Estimates for ideal, clean interfaces

{"formula": "cubic LaZn(110) deposited on trigonal CaI2(0001)", "xc": "ML-estimated r²SCAN+rVV10", "remark": "this method failed a lab check: work of separation", "work of separation [J/m²]": 0.31}
{"formula": "cubic Mg2Sn(110) deposited on cubic BaSnO3(110)", "xc": "ML-estimated r²SCAN+rVV10", "work of separation [J/m²]": 1.84}